crystal & symmetry & functional & solar absorptance at zero transmittance [%] \\
\hline
LiPr$_{2}$Ir$_{2}$ & Immm & ML-r2SCAN & 45.4 \\
CaORhAs$_{2}$ & I$\bar{4}$m2 & ML-r2SCAN & 55.9 \\
Ba22LaSiB14 & R-3 & ML-r2SCAN & 56.8 \\
La$_{6}$Nb$_{5}$Ga & Cmmm & ML-r2SCAN & 33.3 \\
BaCo$_{2}$Si$_{2}$ & I4/mmm & ML-r2SCAN & 51.3 \\
Ti$_{5}$Zr & P4/mmm & ML-r2SCAN & 40.0 \\
CeAl3Pd4Pb & P4/mmm & ML-r2SCAN & 35.2 \\
CaAu$_{8}$Bi$_{3}$ & R3m & ML-r2SCAN & 38.8 \\
Sc$_{5}$BiAs$_{6}$ & C2/m & ML-r2SCAN & 54.9 \\
La2Ru2SiC & Immm & ML-r2SCAN & 48.1 \\
Ta$_{2}$Sn$_{2}$MoOs & P4/mmm & ML-r2SCAN & 44.4 \\
VPt9In2 & P4/mmm & ML-r2SCAN & 35.9 \\
TiTaSe3 & P21/m & ML-r2SCAN & 59.5 \\
Ba$_{4}$ScSn$_{3}$O$_{12}$ & Im$\bar{3}$m & ML-r2SCAN & 84.7 \\
Y$_{3}$Zr$_{2}$Ag$_{6}$Sb$_{6}$Ru$_{3}$ & P3 & ML-r2SCAN & 50.8 \\
TiPd$_{4}$Ag & Pmmm & ML-r2SCAN & 37.4 \\
Y$_{3}$SnSe$_{2}$ & P$\bar{1}$ & ML-r2SCAN & 59.8 \\
CuY$_{5}$S$_{4}$ & I4/m & ML-r2SCAN & 47.9 \\
Mn2Ga3Fe11Ge3Pd2 & Amm2 & ML-r2SCAN & 40.0 \\
VRhNiAl & I$\bar{4}$m2 & ML-r2SCAN & 43.2 \\
Mn7Nb8Co32Cu & F-43m & ML-r2SCAN & 37.2 \\
Au$_{8}$Pt$_{2}$Ge & C2/m & ML-r2SCAN & 31.2 \\
Mg$_{2}$Pd$_{3}$Zn$_{4}$ & C2/m & ML-r2SCAN & 29.2 \\
BaAu$_{6}$Mg & R$\bar{3}$m & ML-r2SCAN & 35.8 \\